This document contains no calculations or measurements, only machine-learned estimates of what each named method would give. Some random noise has been added.

The surrogate r2SCAN number for the solute segregation energy (energy with the dopant at its preferred interface site less that with it in the semiconductor) of an extra Zn atom between lattice sites at the interface that SiGe(110) forms with Y3Si5 (remark: an idealized interface) is -2.1 eV.
Here the defect-defect binding energy for SiGe, ordered as zinc blende (the real alloy is random) containing the Zr-on-Ge substitution and the N-on-Ge substitution as nearest neighbours (remark: all defects neutral) is given by surrogate HSE06 as 2.1 eV.
Evaluating the pair stabilization energy (energy saved by combining two neutral defects into a neutral complex) for a complex of one Cu atom in place of a host Si atom and Nb occupying one Ge site at nearest-neighbour separation in SiGe, ordered as zinc blende (the real alloy is random) with surrogate HSE06 gives 1.9 eV.
Q: What is the surrogate r2SCAN solute segregation energy (energy with the dopant at its preferred interface site less that with it in the semiconductor) for Be at a site normally held by Si at the amorphous Ta0.6Si0.4O2.3/Si(001) interface (remark: an idealized interface; a learned potential made the glass)? A: -0.9 eV.
Method: surrogate r2SCAN; property: energy of segregation (dopant at the optimal interface site minus dopant in the semiconductor); structure: Zn on a host lattice site placed at the amorphous Al2Si2O7-on-Ge(001) interface (remark: an idealized interface; a learned potential made the glass); value: -1.41 eV.
Result for the defect in Ge (Fd-3m) made by adding one Cu atom in an interstitial position to a vacancy with two Si on neighbouring lattice sites, surrogate HSE06 level, trapping energy (energy released when the neutral cluster binds one more neutral interstitial): 3.7 eV.
In the surrogate r2SCAN+rVV10 description of TiAl(101) deposited over 9.6 O atoms per square nanometre on polar orthorhombic hafnia-type HfO2(210) (remark: this method failed a lab check: a work of adhesion's change between two substrates), the relaxed work of adhesion is 1.0 J/m².
The surrogate HSE06 functional places the pairwise binding energy for As on the O sublattice as a nearest neighbour of an extra vanadium atom between lattice sites in bixbyite In2O3 (remark: all defects neutral) at 1.8 eV.
Our surrogate r2SCAN estimate of the interface segregation energy (lowest-energy interface site minus semiconductor bulk site) for an interface between ScGe and SiGe(110) containing an extra Hf atom between lattice sites (remark: an idealized interface) is -1.5 eV.
According to surrogate r2SCAN, the segregation energy per atom (most stable interface position minus a position inside the semiconductor) for the Li/Si(001) interface with Bi on the Si sublattice (remark: an idealized interface) equals -0.8 eV.
According to surrogate r2SCAN, the best-site segregation energy for an extra Sc atom between lattice sites at the amorphous SiO1.22N0.52/Si(001) interface (remark: an idealized interface; a learned potential made the glass) equals -1.96 eV.
Note on Zn at a site normally held by Ge immediately neighbouring Sr at a site normally held by Si in SiGe: defect-pair binding energy (all species neutral, positive for attraction) with surrogate HSE06 is about 2.0 eV.
The entry for a defect pair in AlAs (F-43m) with a vacancy on the Al sublattice next to an extra O atom between lattice sites records the surrogate HSE06 binding energy (separated minus paired, all defects neutral) as 1.7 eV.
Surrogate HSE06 | a complex of a vacant O site and Mg on the Y sublattice at nearest-neighbour separation in Y2O3 (Ia-3) | pair binding energy (energy of the isolated neutral defects minus that of the neutral pair) | 4.5 eV
Note that the surrogate HSE06 defect binding energy (pair and separate parts all uncharged, positive means bound) for the nearest-neighbour pair of a single Sn atom replacing Si and substitutional Ga on the Si site in SiGe (F-43m) is about 0.46 eV.
